Estimates for ideal, clean interfaces

Task: estimate the estimated r2SCAN+rVV10 result for NiAl(110) on Ta-ended TaN(10−11) (tungsten carbide structure) (remark: this method has passed no lab check, and failed one on pairs that react).
Answer: work of separation 3.65 J/m²

Q: What does estimated r2SCAN+rVV10 give for Pm-3m HfIr3(100) on Cmc21 Bi2SiO5(100) (remark: this method failed a lab check: work of separation)?
A: The work of separation is 3.3 J/m².

Task: estimate the estimated r2SCAN+rVV10 result for Pm-3m Fe4N(110) on R-3m CaCN2(01-12) (remark: this method failed a lab check: work of separation).
Answer: work of separation 1.49 J/m²

Q: What does estimated r2SCAN+rVV10 give for tetragonal Ba<sub>2</sub>CaWO<sub>6</sub>(110) grown on orthorhombic Ba<sub>2</sub>PdF<sub>6</sub>(100)?
A: The work of separation is 1.28 J/m².

Task: estimate the estimated r2SCAN+rVV10 result for rhombohedral Ba<sub>2</sub>BiSbO<sub>6</sub>(11-20) grown on orthorhombic LaYO<sub>3</sub>(100).
Answer: work of separation 2.03 J/m²

Q: What does estimated r2SCAN+rVV10 give for orthorhombic Y<sub>4</sub>C<sub>5</sub>(010) grown on tetragonal Ta<sub>3</sub>B<sub>2</sub>(110)?
A: The work of separation is 3.5 J/m².

Task: estimate the estimated r2SCAN+rVV10 result for hexagonal Hf(0001) grown on orthorhombic SiS<sub>2</sub>(100) (remark: this method failed a lab check: work of separation).
Answer: work of separation 2.38 J/m²

Task: estimate the estimated r2SCAN+rVV10 result for trigonal Ta<sub>2</sub>N(0001) grown on cubic YAg(111).
Answer: work of separation 3.27 J/m²

Task: estimate the estimated r2SCAN+rVV10 result for cubic RuAl(111) grown on hexagonal Dy(10-10).
Answer: work of separation 4.13 J/m²

Task: estimate the estimated r2SCAN+rVV10 result for cubic ZrIr<sub>3</sub>(110) grown on cubic BAs(110) (remark: this method failed a lab check: work of separation).
Answer: work of separation 4.06 J/m²

Q: What does estimated r2SCAN+rVV10 give for P-3m1 BaMg2Sb2(0001) on Pnma Sb2Se3(101)?
A: The work of separation is 0.39 J/m².

Q: What does estimated r2SCAN+rVV10 give for cubic Nb(100) grown on cubic LaTe(100)?
A: The work of separation is 2.06 J/m².